These calculated values have been blurred a little, so none is exact

1. monoclinic zirconia, complex of silicon substituting for zirconium and calcium substituting for zirconium: approximate hybrid DFT (HSE06) (remark: some electrons of Ca_Zr–Si_Zr(-3) may be the host's own) (−2/−3) thermodynamic transition level above the valence band edge 4.62 eV
2. monoclinic hafnium oxide in P21/c, complex of titanium substituting for hafnium and calcium substituting for hafnium: approximate hybrid DFT (HSE06) (−2/−3) thermodynamic transition level above the valence band edge 4.73 eV
3. 4H-silicon carbide, complex of a carbon self-interstitial and arsenic substituting for silicon: approximate hybrid DFT (HSE06) association energy (neutral pair from neutral constituents, > 0 is attractive) 1.43 eV
4. wurtzite gallium nitride, complex of phosphorus substituting for nitrogen and beryllium substituting for gallium: approximate hybrid DFT (HSE06) (remark: Be_Ga–P_N can rearrange into a lower defect) association energy (EF at the CBM, > 0 is attractive) 0.24 eV
5. HZO in Pc, complex of yttrium substituting for hafnium and nitrogen substituting for oxygen, ordered mixed crystal: approximate hybrid DFT (HSE06) (remark: N_O–Y_Hf(+1) is lower with its parts further apart) (+2/+1) thermodynamic transition level above the valence band edge 1.72 eV
6. alpha-quartz SiO2 in P3221, Mg on Si's site next to S on O's site: approximate hybrid DFT (HSE06) association energy (Mg_Si⁻² + S_O⁰ → (Mg_Si–S_O)⁻², > 0 is attractive) 0.67 eV
7. yttrium fluoride in Pnma, diffusion of interstitial palladium, orthorhombic, q=0: approximate DFT (r2SCAN) ΔEm ([0 1 0] direction) 0.5 eV
8. germanium dioxide in P42/mnm, diffusion of interstitial carbon, rutile, q=+2: approximate DFT (r2SCAN) migration energy (Em) for three-dimensional transport 3.14 eV